These calculated values have been blurred a little, so none is exact

Crystal & Symmetry & Case & Functional & Remark & Result \\
\hline
monoclinic HfO2 & P21/c & substitutional Si on the Hf site paired with the Mg-on-Hf substitution at nearest-neighbour distance & approximate HSE06 & the host may rearrange around Mg_Hf–Si_Hf(+1); a lower state of Mg_Hf–Si_Hf(+1) may be missing; the host may rearrange around Mg_Hf–Si_Hf(0) & ε(+1/0) referenced to the valence band edge 0.55 eV \\
alpha-Al2O3 & - & Al monovacancy and Ge on the Al sublattice on neighbouring sites & approximate HSE06 & Ge_Al–v_Al(+2) can rearrange into a lower defect; the host may rearrange around Ge_Al–v_Al(+2); Ge_Al–v_Al can rearrange into a lower defect & +2/+1 level relative to the VBM 0.07 eV \\